| crystal | symmetry | method | reflectance trough wavelength [nm] |
|---|---|---|---|
| IrNF | P-1, no. 2 | ML-r2SCAN+rVV10 | 579 |
| UHfZr2N4 | R3m | ML-DFT (r2SCAN) | 449 |
| CaMg2Ag2 | I4/mmm | ML-DFT (r2SCAN) | 531 |
| Zr2NbRh3 | P4/mmm, no. 123 | ML-DFT (r2SCAN) | 446 |
| Ca2ScZn4In3 | P-4m2, no. 115 | ML-DFT (r2SCAN) | 459 |
| ordered MgScIn1.5Ga1.5Ir | R3m, no. 160 | ML-DFT (r2SCAN) | 475 |
| CaNi6Ga4 | P-6m2, no. 187 | ML-DFT (r2SCAN) | 426 |
| Ba3Sn4Ti4 | I-43m, no. 217 | ML-DFT (r2SCAN) | 503 |
| MgGe | Cmcm, no. 63 | ML-DFT (r2SCAN) | 657 |
| Ca3AgAs4 | Immm, no. 71 | ML-r2SCAN+rVV10 | 511 |
| AgAuFe5 | P4/mmm | ML-DFT (r2SCAN) | 443 |
| Ba4Pt3Ag | Pm, no. 6 | ML-DFT (r2SCAN) | 504 |
| Y2Mn3Ni | P63/mmc, no. 194 | ML-DFT (r2SCAN) | 466 |
| PaSb | R-3m, no. 166 | ML-r2SCAN+rVV10 | 606 |
| TeCrC2 | R-3m, no. 166 | ML-DFT (r2SCAN) | 513 |
| CdLa4Se5 | I4/m | ML-DFT (r2SCAN) | 479 |
| TiCrSe4 | P2/m | ML-r2SCAN+rVV10 | 572 |
| Sc3Ni2IrCu3 | Pm | ML-DFT (r2SCAN) | 508 |
| Cs6Mg2Mn3Zn6Sn3 | R3m, no. 160 | ML-DFT (r2SCAN) | 535 |
| Sr8NiAs8Pd6Pt | Fmm2, no. 42 | ML-r2SCAN+rVV10 | 509 |
| Y3AuGa2 | P4/mmm, no. 123 | ML-DFT (r2SCAN) | 465 |
| NbIn3 | I4/mmm, no. 139 | ML-DFT (r2SCAN) | 514 |
| La8Ge3NTe4 | R-3m, no. 166 | ML-r2SCAN+rVV10 | 593 |
| RhTi3Te5 | P63mc, no. 186 | ML-r2SCAN+rVV10 | 519 |